Q: What does ML-r²SCAN+rVV10 with HSE06 band edges give for monolayer PtS2 on TiC(100) (remark: this method failed a lab check)?
A: The barrier height Φ_Bn is 0.72 eV.

Task: estimate the ML-r²SCAN+rVV10 with HSE06 band edges result for BiOI monolayer on a VN(100) electrode (remark: this method failed a lab check).
Answer: barrier height Φ_Bn -0.51 eV